Learned estimates of DFT results for materials that may not exist (not first-principles results):

BaGaAg4Bi3Se9 (R3) by ML-r2SCAN+rVV10 -> band gap pressure coefficient -37 meV/GPa
orthorhombic ThSm3As4 (Cmmm) by ML-r2SCAN+rVV10 -> unscreened intraband plasma energy 3.56 eV
cubic SnZnCuRh (F-43m) by ML-r2SCAN meta-GGA -> electrical resistivity times electron MFP 8.2 ×10⁻¹⁶ Ω m²
tetragonal ordered Mg0.8Zn0.2Cu (P4/mmm) by ML-r2SCAN meta-GGA -> elastic stiffness C33 106 GPa
Mg2MnWN4 (P21) by ML-r2SCAN meta-GGA -> phonon contribution to the Helmholtz free energy (T = 1000 K) -186 meV atom⁻¹
manganese cordierite Al4Mn2Si5O18, at 300 K by ML-r2SCAN+U -> median lifetime of the phonons responsible for heat conduction 14.9 ps
monoclinic TaCu2F3 (C2/c) by ML-r2SCAN meta-GGA -> net magnetization 0.000 Bohr magnetons per atom
CoOF (Pmmn) by ML-r2SCAN+rVV10 -> effective mass of electrons along the crystallographic c axis 18.5 mₑ
triclinic C18H20CuN6O10 (P-1), B incorporated on the O sublattice (B_{O}) by ML-r2SCAN with HSE06 band edges (remark: further charges may be stable) -> acceptor level (-/0) below E_c 1.31 eV
orthorhombic DyAsSe (Pnma) by ML-r2SCAN meta-GGA -> interband imaginary permittivity ε″ at 2 eV 13.9
NbPd3(112) [I4/mmm]/LiTl(111) [Pm-3m] by ML-r2SCAN+rVV10 -> shortest nearest-neighbor distance across the interface 2.57 Å
tetragonal Pt4Nb5P4 (I4/m) by ML-r2SCAN meta-GGA -> reflectivity for light of wavelength 633 nm 53.7 %
rhombohedral Zn2Al8Li8Se7S11 (R3m) by ML-r2SCAN meta-GGA -> maximum piezoelectric coupling k² for the thickness mode 0.51 %
rhombohedral TiRaO3 (R-3) by ML-r2SCAN shifted to the HSE06 gap -> Abbe number 29.0
V3Sn2Pt4O18 (Pnnm) by ML-HSE06 hybrid DFT -> estimated minimum direct band gap 1.87 eV
orthorhombic Pt5NbTi8Y2 (Cmcm) by ML-r2SCAN meta-GGA -> electronic density of states at the Fermi level N(E_F) 0.683 per eV per atom